Estimated by a model fitted to DFT

CaH2(001) [Pnma]/MgO(100) [Fm-3m] interface / surrogate r²SCAN+rVV10 / ideal work of separation (W_sep): 0.7 J/m2
Ru2B3(10-11) [P6_3/mmc]/Pt(111) [Fm-3m] interface / surrogate r²SCAN+rVV10 / ideal work of separation (W_sep): 4.6 J/m2
Cu3Au(111) [Pm-3m]/W(111) [Im-3m] interface / surrogate r²SCAN+rVV10 / ideal work of separation (W_sep): 3.8 J/m2
Nb3Pt(110) [Pm-3n]/TaP(103) [I4_1md] interface / surrogate r²SCAN+rVV10 / ideal work of separation (W_sep): 4 J/m2